{"formula": "CuF5Mg3Sb", "sg": "Pmn21", "xc": "ML-r2SCAN+rVV10", "shear modulus μ [GPa]": 34.0}
{"formula": "OSe2V6", "sg": "P-3m1", "xc": "ML-r²SCAN", "estimated energy gap [eV]": 0.00}
{"formula": "As2Ti", "sg": "P6422", "case": "As_i diffusion, path: the easiest", "xc": "ML-r2SCAN on a learned potential's paths", "diffusion barrier [eV]": 0.29}
{"formula": "Ga5La", "sg": "P6/mmm", "case": "(11-20) face", "xc": "ML-r²SCAN", "vacuum work function [eV]": 4.06}
{"formula": "amorphous Mg46La37Ge17 oxide", "xc": "ML-r2SCAN+rVV10", "remark": "a learned potential made the glass", "density ρ [g/cm3]": 4.89}
{"formula": "AgAu4La3Pd15Si2", "sg": "C2/m", "xc": "ML-r²SCAN", "plasma frequency [eV]": 3.19}
{"formula": "gallium phosphide/In0.125Al0.1875Ga0.6875As heterostructure, pseudomorphic on GaAs(001)", "xc": "ML-HSE06 + spin-orbit coupling", "remark": "this method failed a lab check", "electron barrier from the first layer into the second layer [eV]": 0.02}
{"formula": "AgPPt", "sg": "P-62m", "xc": "ML-r²SCAN", "shear modulus μ [GPa]": 28.1}